Surrogate-model predictions

ML-predicted r2SCAN+rVV10 predicts that Pm-3m MgAu(111) on I4/mcm Zr2Ni(110) has an ideal work of separation of 2.95 J/m2.

ML-predicted r2SCAN+rVV10 gives P6/mmm YGa2(11-20) on P63/mmc Ta2AlC(0001) an ideal work of separation of 3.76 J/m2.

ML-predicted r2SCAN+rVV10 gives Fm3̄m RbBr(100) deposited on Fm3̄m KCl(100) an ideal work of separation of 0.19 J/m2.

ML-predicted r2SCAN+rVV10 gives Im3̄m Ra(100) deposited on Pm3̄n Nb₃Pt(111) an ideal work of separation of 1.81 J/m2.

ML-predicted r2SCAN+rVV10 gives P-3m1 Ta2C(0001) on Pnma Co2Si(001) an ideal work of separation of 4.95 J/m2.

ML-predicted r2SCAN+rVV10 gives Pm-3m ScPt3(100) on R-3m MoB2(10-14) an ideal work of separation of 3.63 J/m2.

ML-predicted r2SCAN+rVV10 gives Ti-ended CaTiO₃(010) (orthorhombic perovskite type) with an In(101) overlayer (remark: this method failed a lab check: a work of adhesion's change between two substrates) an ideal work of separation of 0.61 J/m2.

ML-predicted r2SCAN+rVV10 predicts that Fm3̄m Rh(111) deposited on P4₂/mnm IrO₂(110) has an ideal work of separation of 2.54 J/m2.